Predictions of a model fitted to DFT for possibly hypothetical materials (not calculations).

the dizirconium silicide/SiGe(001) metal-semiconductor junction was studied in ML-r2SCAN, where its interfacial energy γ equals 0.7 J m⁻².

AgS3 (No. 14) was studied in ML-r2SCAN, where its formation energy equals 0.0 eV/atom.